Machine-learning estimates for possibly hypothetical materials (not simulated directly):

Calculations on NiIrF$_{6}$ (P-1) (evaluated at temperature T = 300 K) with ML-r2SCAN yield a frequency below which heat is carried (50%) of 57.7 cm-1. Calculations on RbBiGeS$_{3}$ (P2$_{1}$/m) with ML-r2SCAN+rVV10 yield an electron density of states mass of 0.91 m_e. Calculations on La$_{3}$HfAg$_{5}$Te$_{9}$ (P1) with ML-r2SCAN yield a predicted gap slope with log volume of 2.12 eV. Calculations on Ti$_{4}$Pd$_{2}$Zn (R-3m) with ML-r2SCAN yield a plasmonic quality −ε1/ε2 at 633 nm of 0.11. With ML-r2SCAN, we obtain for the (001) surface of Ba4Cu2Si13Rh6Se22 (P-1) a predicted gap at face of 0.69 eV. With ML-r2SCAN + spin-orbit coupling, we obtain for Ba$_{6}$La$_{6}$Ag$_{7}$BiS$_{20}$ (Pca2$_{1}$) a valence spin splitting coefficient α of 0.0794 eV Å. Calculations on YCuSnTe$_{3}$ (P2$_{1}$/m) with ML-r2SCAN+rVV10 yield a largest atomic moment of 0.222 μB. With ML-HSE06, we obtain for a substitutional C impurity at the N site (C$_{\mathrm{N}}$) in CaInN$_{2}$ (Cmce) (remark: further charges may be stable) a transition level below conduction band (+1/0) of 0.67 eV.